Sn4IrCrBa2 (Amm2) | ML-r²SCAN | universal anisotropy index A^U 0.6
Al9Ru2Ca (P6/mmm) | ML-r²SCAN | universal anisotropy index A^U 0.8
SnPdRu2 (Fm-3m) | ML-r²SCAN | universal anisotropy index A^U 2.1
MgSn2BiP (P4/mbm) | ML-r2SCAN+rVV10 | universal anisotropy index A^U 2.5
Sc3Y21Te2Se14S16 (Amm2) | ML-r2SCAN+rVV10 | universal anisotropy index A^U 0.8
RhFeO3 (P-1) | ML-r2SCAN+U | universal anisotropy index A^U 0.4
ZrV11 (Immm) | ML-r²SCAN | universal anisotropy index A^U 0.8
AlMn2C (P6_3/mmc) | ML-r²SCAN | universal anisotropy index A^U 0.04
Fe5Co2Pt (I4/mmm) | ML-r²SCAN | universal anisotropy index A^U 0.8
Y2Sn2Sb4Au (Pmmm) | ML-r²SCAN | universal anisotropy index A^U 0.7
Al3InBa2 (Cm) | ML-r²SCAN | universal anisotropy index A^U 0.4
Au3WRh5Mn6 (Fm-3m) | ML-r²SCAN | universal anisotropy index A^U 0.6